Task: estimate the ML-r2SCAN+rVV10 with HSE06 band edges result for a VTc(111) [Pm-3m]/BaTiO3(100) [P4mm] stack (remark: this method failed a lab check).
Answer: Ec − EF at the interface 0.25 eV

Task: estimate the ML-r2SCAN+rVV10 with HSE06 band edges result for a Hf3Ge(110) [P42/n]/Rb2Te(110) [Fm-3m] stack (remark: this method failed a lab check).
Answer: Ec − EF at the interface 0.35 eV

Q: What does ML-r2SCAN+rVV10 with HSE06 band edges give for a Zr2Si(101) [I4/mcm]/InNbO4(010) [P2/c] stack (remark: this method failed a lab check)?
A: The Ec − EF at the interface is 0.82 eV.

Task: estimate the ML-r2SCAN+rVV10 with HSE06 band edges result for a Ni(100) [Fm-3m]/GeO(001) [P4/nmm] stack (remark: this method failed a lab check).
Answer: Ec − EF at the interface 0.19 eV

Task: estimate the ML-r2SCAN+rVV10 with HSE06 band edges result for a PtCoO2(0001) [R-3m]/PbPo(111) [Fm-3m] stack (remark: this method failed a lab check).
Answer: Ec − EF at the interface -0.46 eV

Task: estimate the ML-r2SCAN+rVV10 with HSE06 band edges result for Fm-3m Ca(100) on R-3m NaHoS2(10-14) (remark: this method failed a lab check; 4f levels left out).
Answer: Ec − EF at the interface 0.17 eV

Q: What does ML-r2SCAN+rVV10 with HSE06 band edges give for a TiAl(101) [P4/mmm]/Ge2Sb2Te5(0001) [P-3m1] stack, lattice match 2 (remark: this method failed a lab check)?
A: The Ec − EF at the interface is -0.05 eV.

Q: What does ML-r2SCAN+rVV10 with HSE06 band edges give for a MoO2(010) [P21/c]/HfSiO4(100) [I41/amd] stack (remark: this method failed a lab check)?
A: The Ec − EF at the interface is 3.57 eV.

Q: What does ML-r2SCAN+rVV10 with HSE06 band edges give for a NbN(100) [Fm-3m]/SrS2(100) [I4/mcm] stack (remark: this method failed a lab check)?
A: The Ec − EF at the interface is 1.19 eV.

Task: estimate the ML-r2SCAN+rVV10 with HSE06 band edges result for a Co2FeSi(111) [Fm-3m]/ZnO(11-20) [P63mc] stack (remark: this method failed a lab check).
Answer: Ec − EF at the interface 0.08 eV

Task: estimate the ML-r2SCAN+rVV10 with HSE06 band edges result for Pnma PdSi(111) on P41212 TeO2(101) (remark: this method failed a lab check).
Answer: Ec − EF at the interface 1.49 eV

Q: What does ML-r2SCAN+rVV10 with HSE06 band edges give for a TaAs(001) [I41md]/NaBr(100) [Fm-3m] stack (remark: this method failed a lab check)?
A: The Ec − EF at the interface is 0.56 eV.

Q: What does ML-r2SCAN+rVV10 with HSE06 band edges give for a CoSi(100) [P213]/YF3(010) [Pnma] stack (remark: this method failed a lab check)?
A: The Ec − EF at the interface is 3.46 eV.

Q: What does ML-r2SCAN+rVV10 with HSE06 band edges give for a Mo3Ga(110) [Pm-3n]/SiS2(100) [Ibam] stack (remark: this method failed a lab check)?
A: The Ec − EF at the interface is 1.83 eV.

Task: estimate the ML-r2SCAN+rVV10 with HSE06 band edges result for a WN(10-10) [P-6m2]/MoSe2(0001) [P63/mmc] stack (remark: this method failed a lab check).
Answer: Ec − EF at the interface 0.94 eV

Task: estimate the ML-r2SCAN+rVV10 with HSE06 band edges result for an In(101) [I4/mmm]/CaZn2As2(0001) [P-3m1] stack (remark: this method failed a lab check).
Answer: Ec − EF at the interface 0.91 eV

Q: What does ML-r2SCAN+rVV10 with HSE06 band edges give for Pm-3m YPd3(110) on R-3 ZnTiO3(10-14) (remark: this method failed a lab check)?
A: The Ec − EF at the interface is 0.95 eV.

Task: estimate the ML-r2SCAN+rVV10 with HSE06 band edges result for Pm-3m YbIn(110) on Pmc21 AlGaN2(100) [wurtzite (11-20)], fit 3 (remark: this method failed a lab check).
Answer: Ec − EF at the interface 2.03 eV

Task: estimate the ML-r2SCAN+rVV10 with HSE06 band edges result for a WC(10-10) [P-6m2]/BN(0001) [P63/mmc] stack (remark: this method failed a lab check).
Answer: Ec − EF at the interface 3.98 eV

Task: estimate the ML-r2SCAN+rVV10 with HSE06 band edges result for a TiSi2(010) [Fddd]/As2Te3(100) [C2/m] stack (remark: this method failed a lab check).
Answer: Ec − EF at the interface 0.24 eV

Task: estimate the ML-r2SCAN+rVV10 with HSE06 band edges result for a CuAl(11-2) [C2/m]/ZrO2(100) [P42/nmc] stack (remark: this method failed a lab check).
Answer: Ec − EF at the interface 1.10 eV

Task: estimate the ML-r2SCAN+rVV10 with HSE06 band edges result for a TaO2(110) [P42/mnm]/CaF2(111) [Fm-3m] stack (remark: this method failed a lab check).
Answer: Ec − EF at the interface 2.41 eV

Task: estimate the ML-r2SCAN+rVV10 with HSE06 band edges result for a HfRu(111) [Pm-3m]/ScAl3C3(0001) [P63/mmc] stack (remark: this method failed a lab check).
Answer: Ec − EF at the interface 0.44 eV

Task: estimate the ML-r2SCAN+rVV10 with HSE06 band edges result for Pm-3m NbRh3(100) on Cmc21 Gd3GaO6(110) (remark: this method failed a lab check; 4f levels left out).
Answer: Ec − EF at the interface 1.86 eV

Q: What does ML-r2SCAN+rVV10 with HSE06 band edges give for Fm-3m Pt(110) on P3121 GaAsO4(01-12) (remark: this method failed a lab check)?
A: The Ec − EF at the interface is 1.63 eV.

Q: What does ML-r2SCAN+rVV10 with HSE06 band edges give for a ZrSi2(021) [Cmcm]/AlN(10-10) [P63mc] stack (remark: this method failed a lab check)?
A: The Ec − EF at the interface is 2.47 eV.

Task: estimate the ML-r2SCAN+rVV10 with HSE06 band edges result for a HfTe2(0001) [P-3m1]/AgCuS(010) [Cmcm] stack (remark: this method failed a lab check).
Answer: Ec − EF at the interface 0.41 eV

Task: estimate the ML-r2SCAN+rVV10 with HSE06 band edges result for a LuPd(111) [Pm-3m]/BiTaO4(010) [Pnna] stack (remark: this method failed a lab check).
Answer: Ec − EF at the interface 0.75 eV

Task: estimate the ML-r2SCAN+rVV10 with HSE06 band edges result for a Ho(10-10) [P63/mmc]/Mg4Nb2O9(0001) [P-3c1] stack (remark: this method failed a lab check; 4f levels left out).
Answer: Ec − EF at the interface 0.49 eV

Q: What does ML-r2SCAN+rVV10 with HSE06 band edges give for Fm-3m NbC(100) on P42/mnm MgF2(110) (remark: this method failed a lab check)?
A: The Ec − EF at the interface is 2.08 eV.

Q: What does ML-r2SCAN+rVV10 with HSE06 band edges give for P-6m2 MoC(10-11) on R-3m B6O(10-11) (remark: this method failed a lab check)?
A: The Ec − EF at the interface is 1.22 eV.

Q: What does ML-r2SCAN+rVV10 with HSE06 band edges give for a V3B2(100) [P4/mbm]/Ga2AsP(100) [P-4m2] [zincblende (110)] stack, lattice match 3 (remark: this method failed a lab check)?
A: The Ec − EF at the interface is 0.98 eV.